crystalline Mo3WN4 on amorphous Al2O3
functional: ML-r²SCAN
remark: a learned potential made the glass; this method failed a lab check
effective work function: 4.26 eV

Sb3Ag on amorphous HfO2
functional: ML-r²SCAN
remark: a learned potential made the glass; this method failed a lab check
effective work function: 4.56 eV